compound	symmetry	functional	remark	result
Sr2AuSn	Fm-3m	ML-r2SCAN+rVV10	-	B0 40.6 GPa
amorphous Zr–Si–Ti–Hf–O (18.3 at.% Zr, 6.3 at.% Si, 6 at.% Ti, 2.7 at.% Hf and 66.7 at.% O)	-	ML-r2SCAN+rVV10	a learned potential made the glass	formation energy per atom (E_form) -3.47 eV/atom